Estimates for ideal, clean interfaces

Fd-3m TiW(110) [bcc (110)] on Pm-3m TbHg(100) was studied in ML-estimated r²SCAN+rVV10, where its work of separation W_sep equals 3.1 J m-2.

Within ML-estimated r²SCAN+rVV10, hexagonal La(0001) on top of Ru2Si(100) is found to have a work of separation W_sep of 4.2 J m-2.

monoclinic MoO2(100) on top of SmRh(111) was studied in ML-estimated r²SCAN+rVV10, where its work of separation W_sep equals 2.9 J m-2.

Within ML-estimated r²SCAN+rVV10, Fd-3m SrPd2(100) on Fm-3m PbS(100) (remark: this method failed a lab check: work of separation) is found to have a work of separation W_sep of 1.3 J m-2.

Within ML-estimated r²SCAN+rVV10, P63/mmc NiSb(10-10) on P4/nmm PbClF(001) (remark: this method failed a lab check: work of separation) is found to have a work of separation W_sep of 0.2 J m-2.

Nb3Au(100) on top of NaBr(100) was studied in ML-estimated r²SCAN+rVV10 (remark: this method failed a lab check: work of separation), where its work of separation W_sep equals 0.7 J m-2.

Nb3Si2(100) on top of Cu2HgSiSe4(110) was studied in ML-estimated r²SCAN+rVV10 (remark: this method failed a lab check: work of separation), where its work of separation W_sep equals 2.3 J m-2.

Within ML-estimated r²SCAN+rVV10, LaTaO4(100) on top of PbSe(110) is found to have a work of separation W_sep of 0.6 J m-2.

Within ML-estimated r²SCAN+rVV10, Li(110) on top of RuGe(100) (remark: this method failed a lab check: work of separation) is found to have a work of separation W_sep of 2.1 J m-2.

Within ML-estimated r²SCAN+rVV10, P6/mmm NbAu2(11-20) on Fm-3m NdSe(100) is found to have a work of separation W_sep of 2.1 J m-2.

Cu3Au(100) on top of V2C(110) was studied in ML-estimated r²SCAN+rVV10, where its work of separation W_sep equals 4.1 J m-2.

Zr3Te(110) on top of InP(100) was studied in ML-estimated r²SCAN+rVV10 (remark: this method failed a lab check: work of separation), where its work of separation W_sep equals 3.7 J m-2.

Cu2ZnSnSe4(100) on top of KMgF3(110) was studied in ML-estimated r²SCAN+rVV10, where its work of separation W_sep equals 0.4 J m-2.

I41/amd Sn(110) on P21/m MoTe2(001) was studied in ML-estimated r²SCAN+rVV10, where its work of separation W_sep equals 0.5 J m-2.

Ag(001) on Ti-ended Ti2AlC(0001) (211 MAX structure) was studied in ML-estimated r²SCAN+rVV10 (remark: this method has passed no lab check, and failed one on pairs that react), where its work of separation W_sep equals 3.4 J m-2.

Within ML-estimated r²SCAN+rVV10, GdAlO3(100) on top of RhF3(01-12) is found to have a work of separation W_sep of 2.4 J m-2.

PtIn2(111) on top of Nb3B4(001) was studied in ML-estimated r²SCAN+rVV10, where its work of separation W_sep equals 2.7 J m-2.

Fm-3m Pd(100) on Fm-3m Co2MnAl(100) was studied in ML-estimated r²SCAN+rVV10, where its work of separation W_sep equals 5.4 J m-2.

Pt2B(10-10) on top of Mo3Ge(100) was studied in ML-estimated r²SCAN+rVV10, where its work of separation W_sep equals 4.3 J m-2.

Pd(111) on top of ScAl3(100) was studied in ML-estimated r²SCAN+rVV10, where its work of separation W_sep equals 4.7 J m-2.

Within ML-estimated r²SCAN+rVV10, InBi(001) on top of HoTl(110) is found to have a work of separation W_sep of 1.1 J m-2.

Fm-3m NdSe(100) on Fm-3m TbAs(100) was studied in ML-estimated r²SCAN+rVV10, where its work of separation W_sep equals 1.6 J m-2.

Within ML-estimated r²SCAN+rVV10, LaMg3(110) on top of YH2(110) is found to have a work of separation W_sep of 1.7 J m-2.

Within ML-estimated r²SCAN+rVV10, Cu2CdSiTe4(103) on top of Cu2O(110) is found to have a work of separation W_sep of 1 J m-2.

Ti2N(110) on top of PdTe(0001) was studied in ML-estimated r²SCAN+rVV10, where its work of separation W_sep equals 4.2 J m-2.

Within ML-estimated r²SCAN+rVV10, CaTi2O4(001) on top of ScAlO3(100) (remark: this method failed a lab check: work of separation) is found to have a work of separation W_sep of 1.6 J m-2.

CuS2(100) on top of NbAu2(11-20) was studied in ML-estimated r²SCAN+rVV10, where its work of separation W_sep equals 2.3 J m-2.

Within ML-estimated r²SCAN+rVV10, CoSi2(111) on top of MgAu(110) is found to have a work of separation W_sep of 2.2 J m-2.

NbGa3(101) on top of Mg(0001) was studied in ML-estimated r²SCAN+rVV10, where its work of separation W_sep equals 1.9 J m-2.

Within ML-estimated r²SCAN+rVV10, CaI2(0001) on top of CuCl(110) is found to have a work of separation W_sep of 0.2 J m-2.

Within ML-estimated r²SCAN+rVV10, P63/mmc Pt2Si3(10-10) on I-4 ZnAl2Te4(100) (remark: this method failed a lab check: work of separation) is found to have a work of separation W_sep of 0.5 J m-2.

Within ML-estimated r²SCAN+rVV10, SmRh(110) on top of CaBr2(010) (remark: this method failed a lab check: work of separation) is found to have a work of separation W_sep of 0.6 J m-2.